Estimates, from a fitted model

# ML-estimated band gap [electron volts]; ML-estimated highest phonon frequency [cm⁻¹]
AlP0.976Bi0.024 | 2.2 450
Ge$_{0.29}$Sn$_{0.71}$O$_2$ | 3.9 829
K$_3$PO$_4$ (potassium phosphate tribasic) | 6.1 1032
F3 H2 I6 | 1.7 1455
Ba0.9Sr0.1CoSO | 1.3 570
monoclinic Cd2 Te3 Tl2 (space group P2$_1$/c) | 1.2 153
Ge1 Hg2 S4 | 2.2 406
Cl12 Cs4 Hg3 Sn1 | 2.5 303
Zn0.951Cu0.0099Na0.0042S | 3.6 316
Ba1 In1 K1 Na2 Se4 | 2.5 250
Cd2 S6 Se2 Si1 Zn4 | 2.9 486
Sn$_{0.3}$Ca$_{0.7}$S | 2.3 290
Cd3 Na2 O12 Se4 | 4.8 810
Br$_{0.1}$Bi$_{1.9}$Te$_3$ | 0.21 136
Nb0.7Ta0.3O0.89N | 2.0 829
CuSbPbS1.9Se1.1 | 1.1 312